# Predictions of a model fitted to DFT for possibly hypothetical materials (not calculations)

crystal	symmetry	method	Debye temperature [K]
Ca2PmCu2NbO8	P4/mmm	ML-DFT (r2SCAN)	524
La₁₀YLuN₁₂	C2/m, no. 12	ML-DFT (r2SCAN)	404
Sb2S3	Pnma	ML-r²SCAN+rVV10	214
Mg₄Au₂GaSb	P6̄m2, no. 187	ML-DFT (r2SCAN)	245
Y2CoRaTl2C2	P-4m2	ML-DFT (r2SCAN)	221
ordered RbBa₀.₁₂₅Ca₀.₈₇₅Fe₄As₄	P4/mmm, no. 123	ML-DFT (r2SCAN)	258
In₇H₆CuMo₂Cl₄O₇	P1̄, no. 2	ML-r²SCAN+rVV10	210
HfAl	Pbcm	ML-DFT (r2SCAN)	362
ordered Hf₀.₅Ti₀.₅NiB₂O₆	C2/c, no. 15	ML-r²SCAN+U	667
CrGe(PO₄)₂	Cmc2₁, no. 36	ML-r²SCAN+U	546
ScGa₁₁Al	C2/m, no. 12	ML-DFT (r2SCAN)	212
pyrochlore La₂Sn₂O₇	-	ML-DFT (r2SCAN)	490
Lu₂Ti₇TlGe₃	C2, no. 5	ML-DFT (r2SCAN)	347
Pr₂In₄NiPd₅Au₄	P4/mmm, no. 123	ML-DFT (r2SCAN)	194
Sr₄Ca₄Al₈Cu₄SiB₃	Fmmm, no. 69	ML-DFT (r2SCAN)	382
Ca₂Au₄Fe₃Ge	P4̄m2, no. 115	ML-DFT (r2SCAN)	188